Surrogate-model predictions (not simulated directly)

Formula & Symmetry & Theory & High-frequency relative permittivity \\
\hline
Rb$_2$Li$_2$BaNiAs$_2$S$_2$ & Pmma & ML-r2SCANh & 5.30 \\
Rb$_6$SBr$_4$ & P4/mnc & ML-DFT-HSE06 & 2.59 \\